Ga0.75In0.25As–Zn0.1875Hg0.8125S0.75O0.25 heterointerface, strained to GaAs (001) | ML-HSE06 + SOC (remark: this method failed a lab check) | valence-band edge of In0.25Ga0.75As above that of Zn0.1875Hg0.8125S0.75O0.25: 0.51 eV
In0.625Al0.375As0.3125P0.6875–Al0.6875In0.3125As heterointerface, strained to GaSb (001) | ML-HSE06 + SOC (remark: this method failed a lab check) | valence-band edge of In0.625Al0.375As0.3125P0.6875 above that of In0.3125Al0.6875As: -0.09 eV
GaAs–ZnSe0.625S0.375 heterointerface, strained to ZnTe (110) | ML-HSE06 + SOC (remark: this method failed a lab check) | valence-band edge of GaAs above that of ZnS0.375Se0.625: 0.89 eV
Al0.8125In0.1875Sb–In0.75Al0.25As0.75Sb0.25 heterointerface, strained to In0.875Al0.125As (001) | ML-HSE06 + SOC (remark: this method failed a lab check) | valence-band edge of In0.1875Al0.8125Sb above that of In0.75Al0.25As0.75Sb0.25: 0.27 eV
GaSb0.0625P0.9375–In0.0625Al0.4375Ga0.5As0.5Sb0.5 heterointerface, strained to Al0.1875Ga0.8125As (001) | ML-HSE06 + SOC (remark: this method failed a lab check) | valence-band edge of GaP0.9375Sb0.0625 above that of In0.0625Al0.4375Ga0.5As0.5Sb0.5: -0.60 eV
Cd0.5625Zn0.4375Se–In0.25Ga0.75As0.25P0.25Sb0.5 heterointerface, strained to ZnS0.4375Te0.5625 (001) | ML-HSE06 + SOC (remark: this method failed a lab check) | valence-band edge of Zn0.4375Cd0.5625Se above that of In0.25Ga0.75As0.25P0.25Sb0.5: -1.28 eV
In0.375Al0.625As0.25P0.75–Al0.625Ga0.375As0.4375P0.5625 heterointerface, strained to GaAs0.9375Sb0.0625 (001) | ML-HSE06 + SOC (remark: this method failed a lab check) | valence-band edge of In0.375Al0.625As0.25P0.75 above that of Al0.625Ga0.375As0.4375P0.5625: -0.17 eV
In0.1875Al0.625Ga0.1875N/In0.0625Al0.4375Ga0.5N on AlN(0001) | ML-HSE06 + SOC (remark: this method failed a lab check) | valence-band edge of In0.1875Al0.625Ga0.1875N above that of In0.0625Al0.4375Ga0.5N: 0.02 eV
GaP0.3125As0.6875–Al0.625Ga0.375As0.75P0.25 heterointerface, strained to InP (110) | ML-HSE06 + SOC (remark: this method failed a lab check) | valence-band edge of GaAs0.6875P0.3125 above that of Al0.625Ga0.375As0.75P0.25: 0.32 eV
Sn0.0625Si0.9375–Ge0.75Si0.25 heterointerface, strained to Si0.09375Ge0.90625 (001) | ML-HSE06 + SOC (remark: this method failed a lab check) | valence-band edge of Si0.9375Sn0.0625 above that of Si0.25Ge0.75: -0.30 eV
AlP0.125As0.875–GaP0.625As0.375 heterointerface, strained to GaAs (001) | ML-HSE06 + SOC (remark: this method failed a lab check) | valence-band edge of AlAs0.875P0.125 above that of GaAs0.375P0.625: -0.47 eV
Al0.6875In0.3125As–InSb0.1875P0.8125 heterointerface, strained to AlSb (001) | ML-HSE06 + SOC (remark: this method failed a lab check) | valence-band edge of In0.3125Al0.6875As above that of InP0.8125Sb0.1875: -0.09 eV